Task: estimate the ML-DFT-HSE06 result for amorphous Si52La36Mg6Y6 oxide (remark: a learned potential made the glass).
Answer: estimated electronic band gap taking tail states into account 5.75 eV

Task: estimate the ML-DFT-HSE06 result for glassy Si-Te-Se-Ge (21 at.% Te, 18 at.% Se and 14 at.% Ge, balance Si) (remark: a learned potential made the glass).
Answer: estimated electronic band gap ignoring tail states 1.75 eV

Q: What does ML-DFT-r2SCAN give for glassy Si₂₆.₆Sc₉.₃O₅₇.₆N₆.₄ (remark: a learned potential made the glass)?
A: The estimated electronic band gap taking tail states into account is 3.65 eV.

Task: estimate the ML-DFT-HSE06 result for amorphous Y71As29 oxynitride with 35% N (remark: a learned potential made the glass).
Answer: estimated electronic band gap taking tail states into account 3.58 eV

Task: estimate the ML-DFT-HSE06 result for glassy Ge-Se-As-Mg (37 at.% Se, 15 at.% As and 8 at.% Mg, balance Ge) (remark: a learned potential made the glass).
Answer: estimated electronic band gap ignoring tail states 1.82 eV

Q: What does ML-DFT-HSE06 give for glassy Al-Si-La-O (cation ratio Al:Si:La = 35:35:30) (remark: a learned potential made the glass)?
A: The estimated electronic band gap taking tail states into account is 5.60 eV.

Q: What does ML-DFT-HSE06 give for amorphous Sb24Ge12Ru20S44 (remark: a learned potential made the glass)?
A: The estimated electronic band gap ignoring tail states is 2.16 eV.

Q: What does ML-DFT-HSE06 give for glassy Si-Y-La-O (cation ratio Si:Y:La = 49:40:11) (remark: a learned potential made the glass)?
A: The estimated electronic band gap taking tail states into account is 5.73 eV.

Task: estimate the ML-DFT-HSE06 result for glassy Y-Si-O (cation ratio Y:Si = 51:49) (remark: a learned potential made the glass).
Answer: estimated electronic band gap taking tail states into account 5.67 eV

Q: What does ML-r2SCAN+D3 give for glassy Te-Ge-Si-Se-Ga (19 at.% Ge, 12 at.% Si, 9 at.% Se and 7 at.% Ga, balance Te) (remark: a learned potential made the glass)?
A: The estimated electronic band gap ignoring tail states is 1.14 eV.

Task: estimate the ML-r2SCAN+D3 result for amorphous Sb10Ge12Te78 (remark: a learned potential made the glass).
Answer: estimated electronic band gap ignoring tail states 0.89 eV

Task: estimate the ML-DFT-HSE06 result for glassy Si-Sc-Al-Ta-O (cation ratio Si:Sc:Al:Ta = 53:25:17:5) (remark: a learned potential made the glass).
Answer: estimated electronic band gap taking tail states into account 5.52 eV

Task: estimate the ML-r2SCAN+D3 result for glassy Se-As (28 at.% As, balance Se) (remark: a learned potential made the glass).
Answer: estimated electronic band gap ignoring tail states 1.62 eV

Task: estimate the ML-DFT-HSE06 result for glassy Ta-Al-Si-O (cation ratio Ta:Al:Si = 66:21:13) (remark: a learned potential made the glass).
Answer: estimated electronic band gap taking tail states into account 4.74 eV

Task: estimate the ML-r2SCAN+D3 result for amorphous Sb23As18Te48Se11 (remark: a learned potential made the glass).
Answer: estimated electronic band gap ignoring tail states 1.02 eV

Task: estimate the ML-DFT-r2SCAN result for glassy (La₀.₅Al₀.₂₆Sc₀.₂₄)₂O₃ (remark: a learned potential made the glass).
Answer: estimated electronic band gap taking tail states into account 4.02 eV